Values estimated by a neural network for real and hypothetical materials.

* BaZnAl (P-6m2), (10-12) surface: ML-r2SCAN surface formation energy 0.61 J m-2